Estimated by a model fitted to DFT

{"compound": "film of Ta2C(0001) on BiAlO3(11-20)", "method": "ML-predicted r2SCAN+rVV10", "remark": "this method failed a lab check: work of separation", "interface separation energy [J/m2]": 3.8}